Surrogate-model predictions for real and hypothetical materials

1. monoclinic SrGaAsO (Pc, No. 7), for T = 300 K: ML-r²SCAN phonon thermal diffusivity 3.1 mm²/s
2. monoclinic Mg2Sn2As3P (C2, No. 5), for T = 300 K: ML-r2SCAN+rVV10 phonon thermal diffusivity 9 mm²/s
3. RbKCa2P2 (R-3m), at 300 K: ML-r2SCAN+rVV10 phonon thermal diffusivity 1.6 mm²/s
4. hexagonal CuScO3 (P6_3cm, No. 185), for T = 300 K: ML-r2SCAN+U phonon thermal diffusivity 2.8 mm²/s
5. monoclinic EuRhCl6 (C2/c, No. 15), for T = 300 K: ML-r2SCAN+rVV10 phonon thermal diffusivity 0.8 mm²/s
6. monoclinic La4Te2SeS4 (P2_1/m, No. 11), for T = 300 K: ML-r2SCAN+rVV10 phonon thermal diffusivity 1.6 mm²/s
7. cubic MgRh2Se4 (Fd-3m, No. 227), for T = 300 K: ML-r²SCAN phonon thermal diffusivity 8 mm²/s
8. triclinic S2O3F2 (P-1, No. 2), for T = 300 K: ML-r2SCAN+rVV10 phonon thermal diffusivity 0.6 mm²/s